Machine-learning estimates for materials that may not exist (not first-principles results).

melt-quenched amorphous Al2O3-Bi2O3-Ta2O5 (42 mol% Bi2O3 and 9 mol% Ta2O5, balance Al2O3) by ML-r2SCAN with HSE06's shift (remark: a learned potential made the glass; this method failed a lab check) → estimated optical band gap (Tauc) 3.8 eV
melt-quenched amorphous Ta2O5-Bi2O3 (30 mol% Bi2O3, balance Ta2O5) by ML-r2SCAN with HSE06's shift (remark: a learned potential made the glass; this method failed a lab check) → estimated optical band gap (Tauc) 4.3 eV
amorphous Si35Sb6Te59 by ML-r2SCAN with HSE06's shift (remark: a learned potential made the glass; this method failed a lab check) → estimated optical band gap (Tauc) 1.2 eV
melt-quenched amorphous Ga2O3-SnO2-HfO2 (32.6 mol% SnO2 and 19.3 mol% HfO2, balance Ga2O3) by ML-r2SCAN with HSE06's shift (remark: a learned potential made the glass; this method failed a lab check) → estimated optical band gap (Tauc) 3.3 eV
melt-quenched amorphous In0.87Zr0.13O0.8N0.51 by ML-r2SCAN with HSE06's shift (remark: a learned potential made the glass; this method failed a lab check) → estimated optical band gap (Tauc) 1.9 eV
melt-quenched amorphous Se55Ge40Ga5 by ML-r2SCAN with HSE06's shift (remark: a learned potential made the glass; this method failed a lab check) → estimated optical band gap (Tauc) 1.1 eV
amorphous Ti60Al30Nb10 oxide by ML-r2SCAN with HSE06's shift (remark: a learned potential made the glass; this method failed a lab check) → estimated optical band gap (Tauc) 4.1 eV
melt-quenched amorphous Al2O3-SrO (38.7 mol% SrO, balance Al2O3) by ML-r2SCAN with HSE06's shift (remark: a learned potential made the glass; this method failed a lab check) → estimated optical band gap (Tauc) 5.4 eV
amorphous Si74Fe16Al10 oxide by ML-r2SCAN with HSE06's shift (remark: a learned potential made the glass; this method failed a lab check) → estimated optical band gap (Tauc) 5.0 eV
melt-quenched amorphous Ge30S26Sb23Te21 by ML-r2SCAN with HSE06's shift (remark: a learned potential made the glass; this method failed a lab check) → estimated optical band gap (Tauc) 0.6 eV
amorphous Zr65Ti15Ta14Si6 oxide by ML-r2SCAN with HSE06's shift (remark: a learned potential made the glass; this method failed a lab check) → estimated optical band gap (Tauc) 4.5 eV
melt-quenched amorphous Si0.56Ba0.31Zr0.13O1.34N0.24 by ML-r2SCAN with HSE06's shift (remark: a learned potential made the glass; this method failed a lab check) → estimated optical band gap (Tauc) 4.6 eV
melt-quenched amorphous Hf0.86Si0.14O2 by ML-r2SCAN with HSE06's shift (remark: a learned potential made the glass; this method failed a lab check) → estimated optical band gap (Tauc) 5.6 eV
melt-quenched amorphous Al2O3-La2O3-ZrO2 (34.2 mol% La2O3 and 24.6 mol% ZrO2, balance Al2O3) by ML-r2SCAN with HSE06's shift (remark: a learned potential made the glass; this method failed a lab check) → estimated optical band gap (Tauc) 5.6 eV
melt-quenched amorphous Al2O3-ZrO2-Nb2O5 (41.2 mol% Al2O3 and 5.9 mol% Nb2O5, balance ZrO2) by ML-r2SCAN with HSE06's shift (remark: a learned potential made the glass; this method failed a lab check) → estimated optical band gap (Tauc) 4.6 eV
amorphous Ge47B35Mo18 oxynitride with 5% N by ML-r2SCAN with HSE06's shift (remark: a learned potential made the glass; this method failed a lab check) → estimated optical band gap (Tauc) 4.4 eV
melt-quenched amorphous BaO-doped TeO2 (19 mol% BaO) by ML-r2SCAN with HSE06's shift (remark: a learned potential made the glass; this method failed a lab check) → estimated optical band gap (Tauc) 3.7 eV
melt-quenched amorphous Sb52Te37Ge11 by ML-r2SCAN with HSE06's shift (remark: a learned potential made the glass; this method failed a lab check) → estimated optical band gap (Tauc) 0.3 eV
melt-quenched amorphous Al2O3-B2O3-ZrO2 (32.1 mol% B2O3 and 16.5 mol% ZrO2, balance Al2O3) by ML-r2SCAN with HSE06's shift (remark: a learned potential made the glass; this method failed a lab check) → estimated optical band gap (Tauc) 5.7 eV
melt-quenched amorphous Si0.6La0.21Ca0.19O0.52N0.79 by ML-r2SCAN with HSE06's shift (remark: a learned potential made the glass; this method failed a lab check) → estimated optical band gap (Tauc) 4.2 eV
melt-quenched amorphous Si0.65Te0.25Ti0.1O2 by ML-r2SCAN with HSE06's shift (remark: a learned potential made the glass; this method failed a lab check) → estimated optical band gap (Tauc) 4.1 eV
amorphous Hf46Al33Ti21 oxide by ML-r2SCAN with HSE06's shift (remark: a learned potential made the glass; this method failed a lab check) → estimated optical band gap (Tauc) 4.3 eV
melt-quenched amorphous Te54Sb18Ge16Se12 by ML-r2SCAN with HSE06's shift (remark: a learned potential made the glass; this method failed a lab check) → estimated optical band gap (Tauc) 0.7 eV
amorphous Hf56W29Ti15 oxide by ML-r2SCAN with HSE06's shift (remark: a learned potential made the glass; this method failed a lab check) → estimated optical band gap (Tauc) 4.1 eV